Output of a DFT surrogate for known or invented materials (not first-principles results).

Ca2Pd2Sb (calcium palladium antimonide) (Fdd2, orthorhombic) was studied in ML-r2SCAN, where its shear modulus equals 23.7 GPa.